Machine-learning estimates, not calculations

| Formula | Theory | Remark | Work of separation [J/m²] |
|---|---|---|---|
| Fm-3m HfN(100) on Pm-3m TlCl(110) | surrogate r²SCAN+rVV10 | this method failed a lab check: work of separation | 1.13 |
| Zr3AlN (001) (Cmcm)/InGaZnO4 (11-20) (R3m) stack | surrogate r²SCAN+rVV10 | this method failed a lab check: work of separation | 3.12 |
| RuGa2 (111) (Fddd)/GeSe (100) (Pnma) stack | surrogate r²SCAN+rVV10 | - | 1 |
| InPO4 (010) (Cmcm)/NaMgAs (101) (P4/nmm) stack | surrogate r²SCAN+rVV10 | - | 0.96 |